{"compound": "Y4Zr3Sc2Ni3", "space_group": "P4/mmm", "method": "ML-DFT (r2SCAN)", "plasma energy [eV]": 2.33}
{"compound": "Hf12Ga12Fe2Ge", "space_group": "P-4m2", "method": "ML-DFT (r2SCAN)", "plasma energy [eV]": 2.19}
{"compound": "Y3NiRh2Al3", "space_group": "P-62m", "method": "ML-DFT (r2SCAN)", "plasma energy [eV]": 3.80}
{"compound": "Pd4Ag5Au2", "space_group": "C2/m", "method": "ML-DFT (r2SCAN)", "plasma energy [eV]": 5.52}
{"compound": "Fe3Cu2Ni2H2Pd3", "space_group": "Pmmm", "method": "ML-DFT (r2SCAN)", "plasma energy [eV]": 4.74}
{"compound": "Pd2TiSi", "space_group": "Cmcm", "method": "ML-DFT (r2SCAN)", "plasma energy [eV]": 3.32}
{"compound": "CoPt5Zn4", "space_group": "P4/mmm", "method": "ML-DFT (r2SCAN)", "plasma energy [eV]": 6.15}
{"compound": "Nb5Zn4Tm", "space_group": "P4/mmm", "method": "ML-DFT (r2SCAN)", "plasma energy [eV]": 4.05}
{"compound": "Ca2Zn4InGa3", "space_group": "P-4m2", "method": "ML-DFT (r2SCAN)", "plasma energy [eV]": 6.04}
{"compound": "Ca3Sc6Ni3Pd5Rh4", "space_group": "Cm", "method": "ML-DFT (r2SCAN)", "plasma energy [eV]": 2.71}
{"compound": "AcAu4Zn6", "space_group": "P-6m2", "method": "ML-DFT (r2SCAN)", "plasma energy [eV]": 5.24}
{"compound": "Ni6Zn2Sn", "space_group": "P-62m", "method": "ML-DFT (r2SCAN)", "plasma energy [eV]": 4.19}
{"compound": "Gd3Y4Be2Fe9", "space_group": "R-3m", "method": "ML-r2SCAN, from the Fermi surface", "average plasma frequency ω_p [eV]": 2.11}
{"compound": "Sc6AsTe3S2", "space_group": "C2/m", "method": "ML-DFT (r2SCAN)", "plasma energy [eV]": 2.69}
{"compound": "ZrIrSb", "space_group": "Pnma", "method": "ML-DFT (r2SCAN)", "plasma energy [eV]": 1.26}
{"compound": "Ca16Cu4Te9O3", "space_group": "P-1", "method": "ML-DFT (r2SCAN)", "plasma energy [eV]": 1.36}
{"compound": "BaCaAu", "space_group": "P21/c", "method": "ML-DFT (r2SCAN)", "plasma energy [eV]": 2.10}
{"compound": "Y4SiAsS2", "space_group": "P2/m", "method": "ML-DFT (r2SCAN)", "plasma energy [eV]": 3.93}
{"compound": "Y2Pd4HfSb", "space_group": "R-3m", "method": "ML-DFT (r2SCAN)", "plasma energy [eV]": 3.22}
{"compound": "Ca2Y5Bi4Te2S6", "space_group": "P-6m2", "method": "ML-DFT (r2SCAN)", "r2SCAN plasma frequency [eV]": 3.61}
{"compound": "YScNiRh", "space_group": "P4mm", "method": "ML-DFT (r2SCAN)", "plasma energy [eV]": 5.13}
{"compound": "CoRh2Hg6", "space_group": "C2/m", "method": "ML-r2SCAN+rVV10", "plasma energy [eV]": 3.66}
{"compound": "Y3NiGa3Sn2", "space_group": "P-62m", "method": "ML-DFT (r2SCAN)", "plasma energy [eV]": 3.55}
{"compound": "Cu2AgAs4S2", "space_group": "I-4m2", "method": "ML-r2SCAN+rVV10", "plasma energy [eV]": 2.76}